Machine-learning estimates, not calculations

At the ML-estimated r2SCAN+rVV10 level, LaTe(100) on top of Gd2Ti2O7(100) (remark: this method failed a lab check: work of separation) shows a work of separation (WoS) of 1.33 J/m^2.